Compound & Symmetry & Case & Functional & Result \\
\hline
cubic perovskite NaMgH3 & - & at a temperature of 300 K & ML-r2SCAN meta-GGA & isotopically pure lattice thermal conductivity 10 W m⁻¹ K⁻¹ \\
MgAl2Se4 & I4/m & temperature: 300 & ML-r2SCAN+rVV10 & mean κ_lat at 300 K with no phonon–isotope scattering (r2SCAN phonon BTE) 6 W m⁻¹ K⁻¹ \\